Q: What does ML-r²SCAN, quasi-harmonic to first order give for LaTiAsS$_6$ in P6$_3$22?
A: The direction-averaged linear expansion coefficient α$_L$(300 K) computed with the r2SCAN functional is 12 ppm/K.

Task: estimate the ML-HSE06 + spin-orbit coupling result for In$_{0.0625}$Al$_{0.9375}$As$_{0.875}$Sb$_{0.125}$/In$_{0.375}$Al$_{0.625}$As$_{0.8125}$Sb$_{0.1875}$ (substrate: GaAs$_{0.3125}$Sb$_{0.6875}$(001)) (remark: this method failed a lab check).
Answer: conduction-band edge of In$_{0.375}$Al$_{0.625}$As$_{0.8125}$Sb$_{0.1875}$ above that of In$_{0.0625}$Al$_{0.9375}$As$_{0.875}$Sb$_{0.125}$ 0.0 eV

Task: estimate the ML-r²SCAN+rVV10 result for Pb$_3$Se$_4$ in C2.
Answer: conduction-band effective mass 0.4 m₀

Task: estimate the ML-r²SCAN+D3 result for amorphous Ge$_{25}$Sb$_7$Se$_{68}$ (remark: a learned potential made the glass).
Answer: estimated electronic gap not counting tail states 1.7 eV

Task: estimate the ML-r²SCAN result for KGaAs$_4$ in P4/nmm.
Answer: ε$_∞$ 9

Q: What does ML-r²SCAN+rVV10 with HSE06 band edges give for dysprosium oxide (110) contacted by lutetium(10$\bar{1}$0) (remark: this method failed a lab check; 4f levels left out)?
A: The Φ$_{Bn}$ is 0.9 eV.

Task: estimate the ML-r²SCAN result for a (310)-oriented Nb$_3$Ga$_2$Fe$_2$Ge surface in P4/mbm.
Answer: work function φ 4.3 eV

Q: What does an ML model of a dielectric-dependent hybrid + spin-orbit coupling give for β-(Al$_x$Ga$_{1-x}$)$_2$O$_3$ (x = 0.125)/β-Al$_{0.25}$In$_{0.5}$Ga$_{1.25}$O$_3$ (substrate: β-Al$_{1.25}$Ga$_{0.75}$O$_3$($\bar{2}$01)) (remark: this method failed a lab check)?
A: The conduction-band edge of β-Al$_{0.25}$In$_{0.5}$Ga$_{1.25}$O$_3$ above that of β-Al$_{0.25}$Ga$_{1.75}$O$_3$ is -0.4 eV.

Q: What does an ML model of a dielectric-dependent hybrid + spin-orbit coupling give for LaAl0.75Lu0.25O3/BaSn0.25Ti0.75O3 on NdScO3(001) (remark: this method failed a lab check)?
A: The valence-band edge of LaAl$_{0.75}$Lu$_{0.25}$O$_3$ above that of BaSn$_{0.25}$Ti$_{0.75}$O$_3$ is 0.3 eV.

Task: estimate the ML-HSE06 + spin-orbit coupling result for MgS0.4375Se0.5625/Hg0.25Zn0.5Mg0.25S on Hg0.625Zn0.375S(001) (remark: this method failed a lab check).
Answer: conduction-band edge of Hg$_{0.25}$Zn$_{0.5}$Mg$_{0.25}$S above that of MgS$_{0.4375}$Se$_{0.5625}$ -1.0 eV

Task: estimate the ML-r²SCAN result for the Pd_Au + Au_Pd antisite pair in Sn$_6$PdAu$_2$ in Immm (charge: 0).
Answer: formation energy of a close antisite pair 0.1 eV

Task: estimate the ML-r²SCAN+rVV10 result for CuZn(110) on Sr-ended SrMoO3(001) (cubic perovskite structure) (remark: this method failed a lab check).
Answer: interfacial work of separation 1.2 J m-2

Q: What does ML-HSE06 + spin-orbit coupling give for In0.25Ga0.75Sb/AlAs0.25Sb0.75 on In0.81Al0.19As(001) (remark: this method failed a lab check)?
A: The valence-band edge of In$_{0.25}$Ga$_{0.75}$Sb above that of AlAs$_{0.25}$Sb$_{0.75}$ is 0.7 eV.

Q: What does ML-r²SCAN+rVV10 give for C$_{16}$H$_{12}$P$_2$O in P1?
A: The m$_h$* is 8 m₀.

Task: estimate the ML-r²SCAN result for Al$_3$V$_{14}$Fe$_4$Ir$_2$Rh in P$\bar{3}$m1.
Answer: formation energy -0.3 eV/atom

Task: estimate the ML-r²SCAN result for Ti$_2$MoC$_2$ in Pm.
Answer: formation energy -0.7 eV/atom

Task: estimate the ML-r²SCAN result for a (10$\bar{1}$3)-oriented ordered Cd$_{0.2}$Zn$_{0.8}$O surface in P3m1.
Answer: specific surface energy 1.0 J m-2

Q: What does ML-r²SCAN give for Pt$_3$Mn$_2$Rh in P4/mmm?
A: The estimated VBM–CBM gap is 0.0 eV.

Q: What does ML-r²SCAN give for KBiO$_2$ in C2/c (at 300 K)?
A: The isotopically pure κ$_{ph}$ is 2.4 W m-1 K-1.

Q: What does ML-HSE give for Be3ZnSi2Sn2N8 in P21?
A: The ε$_∞$ is 4.9.

Task: estimate the ML-r²SCAN+U+rVV10 result for a (010)-oriented Mg$_3$Mn$_2$Ge$_3$F$_{24}$ surface in Pc.
Answer: specific surface energy 0.6 J m-2

Q: What does ML-r²SCAN with HSE06 band edges give for trinickel silicide/gallium phosphide (001) (remark: this method failed a lab check)?
A: The Φ$_{Bn}$ is 1.2 eV.

Task: estimate the ML-r²SCAN+rVV10 with HSE06 band edges result for monolayer PdSe2 on Cu(110) (remark: this method failed a lab check).
Answer: Φ$_{Bn}$ 0.9 eV

Q: What does ML-r²SCAN give for Mo$_{73}$P$_{20}$C$_7$ glass (remark: a learned potential made the glass)?
A: The volumetric mass density is 8.8 g cm⁻³.